Estimates, from a fitted model

Columns: ML-estimated band gap [eV]; ML-estimated incompressibility [GPa]; ML-estimated average atomic volume [Å³]
KBFe<sub>2</sub>O<sub>5</sub> | 2.10 102 12.1
La<sub>5</sub>As<sub>2</sub>Se<sub>9</sub>F<sub>3</sub> | 1.69 55 24
Cd<sub>0.31</sub>Mn<sub>0.69</sub>Te | 2.08 36.7 31
NaNi<sub>0.96</sub>Zn<sub>0.04</sub>F<sub>3</sub> | 5.26 76 11.4
MnPbSe<sub>2</sub>O<sub>6</sub> | 3.60 44.6 15.2
BH<sub>2</sub>NO<sub>5</sub> | 4.84 18.5 9.8
Eu<sub>4</sub>Ti(SO)<sub>4</sub> | 1.25 103 17.5
KNbGeO<sub>5</sub> [Pna2<sub>1</sub>] | 3.74 74 14.8
PbTe<sub>0.5</sub>O<sub>0.0035</sub>Se<sub>0.3465</sub>S<sub>0.15</sub> [Fm-3m] | 0.31 45.6 30
double perovskite strontium iron niobate [I4/m] | 2.15 165 12.5
LaHf3N5 | 1.72 188 13.3
BaNb<sub>2</sub>S<sub>4</sub>Se<sub>2</sub> | 1.13 44.1 24
Ho<sub>0.3</sub>Er<sub>0.7</sub>HS | 2.25 92 15.2
CsCd<sub>4</sub>In<sub>5</sub>S<sub>12</sub> | 2.40 45.4 25
Sb<sub>2</sub>S<sub>0.27</sub>Se<sub>2.73</sub> | 1.17 29.5 27
CeSeF | 2.07 86 20
Cs<sub>0.8</sub>Fe<sub>1.52</sub>Ni<sub>0.08</sub>SeS | 0.77 22.9 26
Cs<sub>5</sub>TiP<sub>3</sub>S<sub>12</sub> | 2.15 15.0 30
Lu(InSe<sub>2</sub>)<sub>3</sub> | 1.35 44.8 27
Ba<sub>2</sub>Rb<sub>2</sub>ZrSe<sub>5</sub> | 2.14 27.1 34
Al<sub>0.96</sub>Y<sub>0.04</sub>H<sub>3</sub> | 4.10 40.7 8.8
BaCoSeO<sub>0.9</sub>S<sub>0.1</sub> | 1.18 56 21
Na9NO3 | 2.13 41.7 15.9
K0.96Rb0.04AuN4O12 | 2.98 14.7 14.1